These calculated values have been blurred a little, so none is exact

Task: estimate the approximate HSE06 result for F on C's site next to Mg on Si's site in 4H-SiC in P63mc.
Answer: binding energy (positive if they attract) (Fermi level at mid-gap) 3.6 eV